{"compound": "Pt2In2B", "space_group": "Immm", "method": "ML-r2SCAN meta-GGA", "bulk modulus [GPa]": 138}